Estimated by a model fitted to DFT

| compound | symmetry | case | functional | result |
|---|---|---|---|---|
| litharge-type SnO | - | Mo on interstitial sites, q = +4 | surrogate HSE06 | diffusion barrier 1.14 eV |
| rhombohedral LiTaO3 | No. 161 | interstitial vanadium diffusion, +3 charge state | ML-HSE | migration barrier 2.28 eV |
| In2O3 | - | Ni(i)(+4), bixbyite | ML-estimated r2SCAN | kinetic barrier to long-range diffusion 1.68 eV |
| hafnium silicate | I4_1/amd | interstitial vanadium diffusion, zircon-type, net charge +5 | ML-estimated r²SCAN | migration barrier 1.25 eV |
| Si2N2O | Cmc21 | interstitial Ta diffusion, orthorhombic, charge 0 | ML-estimated r2SCAN | migration enthalpy 0.94 eV |
| ZnO | - | Fe atom at an interstitial site with charge 0, wurtzite | estimated r2SCAN | long-range migration barrier 0.71 eV |
| CoSi2 | Fm-3m | Si-site Mg with an adjacent Si vacancy, fluorite-type | ML-r2SCAN | migration energy 2.11 eV |
| Ga2O3 | C2/m | La hopping via vacancies, β-phase, on Ga's site, paired with a vacancy of Ga, charge -3 | ML-estimated r2SCAN | long-range migration barrier 2.49 eV |
| CdTe | - | -2 state of Se_Te bound to a nearest-neighbour Te vacancy, zinc-blende | estimated r2SCAN | energy barrier for diffusion (excluding formation) 2.03 eV |
| LaAlO3 | - | H in interstitial configuration [-1], rhombohedral | ML-r2SCAN | hopping barrier for long-range diffusion 0.92 eV |
| C | - | interstitially diffusing B in the -2 charge state, diamond-cubic | ML-estimated HSE06 | migration barrier 2.77 eV |
| MgO | - | Ag(i) with charge 0, rock-salt | ML-predicted r2SCAN | migration barrier 0.32 eV |
| ZnTe | - | mobile interstitial Fe, q = +2, zinc-blende | ML-predicted HSE06 | hopping barrier for long-range diffusion 0.67 eV |